Estimates, from a fitted model

For each compound: ML-estimated Hill shear modulus [GPa]; ML-estimated thermal conductivity λ [W/(m K)]; ML-estimated bulk modulus [gigapascals]; ML-estimated formation enthalpy [eV per atom]; ML-estimated Debye temperature θ_D [kelvin]
NdNi₀.₁₄₄Bi₂.₁₄Pd₀.₅₇₆ = 26.3 8.4 75 -0.74 176
SrAl2Pr2O7 = 106 3.76 165 -3.60 570
Dy<sub>2</sub>SrLa<sub>2</sub>O<sub>7</sub> = 64 1.48 125 -3.71 395
Sm0.95Ba0.05F3 = 43.8 2.57 93 -4.41 350
Sr<sub>2</sub>MnF<sub>6</sub> [P-3m1, no. 164] = 32.1 1.99 71 -3.78 367
Sn<sub>3</sub>PbS<sub>7</sub> = 21.6 1.23 33.7 -0.51 223
La<sub>0.6825</sub>Ir<sub>0.2275</sub>S<sub>2</sub> = 34.7 1.82 73 -1.65 289
La<sub>2</sub>MgAl<sub>2</sub>O<sub>7</sub> = 95 4.23 166 -3.60 554
LuHg<sub>2</sub> = 32.2 23.8 78 -0.46 175
La<sub>2</sub>Li<sub>0.3</sub>Cu<sub>0.7</sub>O<sub>4</sub> = 60 2.62 123 -3.04 386
Yb0.99Ce0.01 [Fm-3m] = 9.9 1.54 16.4 -0.04 114
VRh<sub>5</sub> = 133 44.7 251 -0.20 457
CeTe1.7575Se0.0925 = 28.1 1.49 59 -1.58 203
AlSiMo = 123 13.5 175 -0.44 591
Dy(AlO2)3 [C2/c] = 96 5.9 178 -3.59 650
ZrC<sub>0.9801</sub>N<sub>0.0099</sub> = 171 36.3 224 -1.07 713
Ba<sub>0.42</sub>Ni<sub>4</sub>Sb<sub>6.88</sub>Sn<sub>5.12</sub> = 45.2 18.4 85 -0.26 271
Cr0.47Fe0.47O = 63 6.2 165 -1.87 496
K<sub>2</sub>OsSi [Fm-3m, no. 225] = 10.2 4.67 20.3 -0.06 161
Yb<sub>2</sub>Ir<sub>7</sub> = 88 15.3 237 -0.46 228
CaFe(CO<sub>3</sub>)<sub>2</sub> = 40.7 3.98 99 -2.04 507
Hf<sub>0.8</sub>C<sub>0.2</sub>N = 158 19.0 273 -1.63 475
Fe(BrO3)3 = 17.7 2.47 33.0 -0.25 266
Zr<sub>3</sub>Si<sub>0.25</sub>Ge<sub>0.75</sub>C<sub>2</sub> = 115 23.8 168 -1.00 559